{"compound": "Si-terminated La₂SiO₅(010)/Be(0001) interface", "method": "ML-r2SCAN+rVV10", "remark": "this method failed a lab check", "adhesion work (no more than twice the surface energy of the metal) [J m⁻²]": 0.82}
{"compound": "TiC(110)/La(001) interface", "method": "ML-r2SCAN+rVV10", "remark": "this method failed a lab check", "adhesion work (no more than twice the surface energy of the metal) [J m⁻²]": 1.65}